Calculated results with some random noise added

{"formula": "ordered Hf₀.₅Zr₀.₅O₂", "sg": "Pc", "case": "Mg–Si complex (Mg_Hf–Si_Hf), compositionally ordered alloy", "xc": "approximate HSE", "remark": "some electrons of Mg_Hf–Si_Hf(-4) may be the host's own; Mg_Hf–Si_Hf(-4) may not be converged", "transition level ε(2-/4-) measured from the VBM [eV]": 5.38}